Machine-learning estimates for known or invented materials (not first-principles results)

When triclinic Cs3RbNa3Sc3O11 (P-1) is calculated with an ML model of an optimally tuned hybrid with spin-orbit coupling, the estimated band gap is 6.23 eV.
When amorphous aluminum yttrium silicon oxynitride (Y/(Al+Y+Si) = 0.13, Si/(Al+Y+Si) = 0.08, N/(N+O) = 0.9) is calculated with ML-r2SCAN+rVV10 (remark: a learned potential made the glass), the density is 3.48 g/cm³.
We ran ML-hybrid DFT (HSE06) on the (110) surface of Cd2OSe (I-42d) (from the bulk band edges) and found that its ionization energy is 6.21 eV.
We ran ML-hybrid DFT (HSE06) on substitutional Sb on the Sn site in orthorhombic ZnSn2O5 (Cmcm) (remark: further charges may be stable) and found that its transition level above valence band (+1/0) is 2.76 eV.
We ran ML-DFT (r2SCAN) on Nd2SiO5 (C2/c) and found that its mean electron mass is 0.72 m_e.
We ran ML-DFT (r2SCAN) on cubic Co3SnH (Pm-3m) and found that its estimated band gap is 0.00 eV.
When monoclinic Fr2ReI4Br2 (C2/m) is calculated with ML-r2SCAN+rVV10, the hole mass is 1.66 m_e.
We ran ML-r2SCAN+rVV10 on amorphous Zr0.51Y0.49O1.755 (remark: a learned potential made the glass) and found that its formation energy is -3.77 eV/atom.
We ran ML-HSE06 on a learned potential's paths on O vacancy hopping in triclinic Lu4Ti3O12 (P1) (ion charge: 2, path: the easiest) and found that its migration barrier is 0.65 eV.
We ran ML-DFT (r2SCAN) on the orthorhombic AlTiTaO6(110) surface (Pna21) and found that its ionization energy is 7.72 eV.
When tetragonal SrSc2O6 (P42/mnm) is calculated with ML-PBEsol+U, the electronic permittivity is 4.44.
We ran ML-DFT (r2SCAN) on Au solute in Ni at 900 K and found that its free energy of segregation to grain boundaries is -0.59 eV.
When tetragonal Li6In3Cu6Ni14Ag3 (P-4m2) is calculated with ML-DFT (r2SCAN), the plasma frequency is 4.34 eV.
We ran ML-hybrid DFT (HSE06) on antisite Bi on the Al sublattice in trigonal Bi2Al4O9 (P-3c1) (remark: further charges may be stable) and found that its transition level above valence band (+1/0) is 1.64 eV.
When monoclinic RbCuCoO2 (P21) is calculated with ML-hybrid DFT (HSE06), the estimated band gap is 2.76 eV.
When the InGaAs2(110)/Sc5Pb3 interface is calculated with ML-DFT (r2SCAN), the interface energy is -1.07 J/m².